Approximate values from a learned model for real and hypothetical materials (not calculations):

F-43m ZnS(110) on Fm-3m KCl(100) | ML-r2SCAN+rVV10 with HSE06 band edges | valence band step from KCl to ZnS: 1.72 eV